ordered Co3Ge0.5Si0.5 [P4/mmm, #123] was studied in ML-r2SCAN, where its smallest principal plasma frequency equals 5.6 eV. ScIr2B2 [P21/m, #11] was studied in ML-r2SCAN, where its smallest principal plasma frequency equals 2.6 eV. Sc8CuSn7Bi2Ir5 [P1, #1] was studied in ML-r2SCAN, where its smallest principal plasma frequency equals 1.6 eV. Within ML-r2SCAN, La4Ga3Sn [Pmm2, #25] is found to have a smallest principal plasma frequency of 1.3 eV. Within ML-r2SCAN, LaCu2Ge2B [P4/mmm] is found to have a smallest principal plasma frequency of 3.8 eV. Within ML-r2SCAN, SrYSn6 [P4/mmm, #123] is found to have a smallest principal plasma frequency of 5.9 eV. PdCuBi6 [R-3] was studied in ML-r²SCAN+rVV10, where its smallest principal plasma frequency equals 4.9 eV. Zr3Ti3Al7Cu25Ir18 [P-4m2, #115] was studied in ML-r2SCAN, where its smallest principal plasma frequency equals 2.2 eV. Within ML-r2SCAN, La9Mg6Ga10Au9 [P3m1, #156] is found to have a smallest principal plasma frequency of 1.5 eV. Within ML-r2SCAN, HfTa3Co2 [P31m, #157] is found to have a smallest principal plasma frequency of 2.3 eV. NpRh5 [P6/mmm, #191] was studied in ML-r2SCAN, where its smallest principal plasma frequency equals 4.3 eV. Within ML-r2SCAN, Pt2CuZn [C2/m, #12] is found to have a smallest principal plasma frequency of 6.3 eV.